Task: estimate the ML-r2SCAN meta-GGA result for amorphous Si–La–O–N (29.5 at.% Si, 5.2 at.% La, 62 at.% O and 3.3 at.% N) (remark: a learned potential made the glass).
Answer: static k value 6.48

Task: estimate the ML-r2SCAN meta-GGA result for a-Si0.57Ca0.43O0.628N0.628 (remark: a learned potential made the glass).
Answer: static k value 10.9

Q: What does ML-r2SCAN meta-GGA give for amorphous 84.5SiO2-7La2O3-8.6ZnO (mol%) (remark: a learned potential made the glass)?
A: The static k value is 6.39.

Task: estimate the ML-r2SCAN meta-GGA result for amorphous Bi54Mg27Nb13Al6 oxide (remark: a learned potential made the glass).
Answer: static k value 22.1

Task: estimate the ML-r2SCAN meta-GGA result for amorphous 72.6SiO2-27.4Y2O3 (mol%) (remark: a learned potential made the glass).
Answer: static k value 9.6

Q: What does ML-r2SCAN meta-GGA give for amorphous W90Al10 oxide (remark: a learned potential made the glass)?
A: The static k value is 10.0.

Task: estimate the ML-r2SCAN meta-GGA result for amorphous 84.4SiO2-12.1Al2O3-3.5B2O3 (mol%) (remark: a learned potential made the glass).
Answer: static k value 4.26

Task: estimate the ML-r2SCAN meta-GGA result for amorphous Ge9Ga6Te85 (remark: a learned potential made the glass).
Answer: static k value 31.8

Q: What does ML-r2SCAN meta-GGA give for amorphous 82.1SiO2-12.6ZrO2-5.3B2O3 (mol%) (remark: a learned potential made the glass)?
A: The static k value is 4.67.

Task: estimate the ML-r2SCAN meta-GGA result for amorphous Ti47Zr35Hf18 oxide (remark: a learned potential made the glass).
Answer: static k value 25.3

Q: What does ML-r2SCAN meta-GGA give for a-Si0.92Ca0.08O0.824N0.731 (remark: a learned potential made the glass)?
A: The static k value is 6.87.

Task: estimate the ML-r2SCAN meta-GGA result for a-In23Ge14Te57S6 (remark: a learned potential made the glass).
Answer: static k value 24.4

Task: estimate the ML-r2SCAN meta-GGA result for a-Sb36Ge21S43 (remark: a learned potential made the glass).
Answer: static k value 21.1

Q: What does ML-r2SCAN meta-GGA give for amorphous Sn78In10Zn7Ga5 oxide (remark: a learned potential made the glass)?
A: The static k value is 14.7.

Task: estimate the ML-r2SCAN meta-GGA result for a-Hf0.44Si0.44Zn0.12O0.254N1.084 (remark: a learned potential made the glass).
Answer: static k value 16.5

Q: What does ML-r2SCAN meta-GGA give for amorphous 62.6In2O3-21.1ZnO-16.3WO3 (mol%) (remark: a learned potential made the glass)?
A: The static k value is 17.2.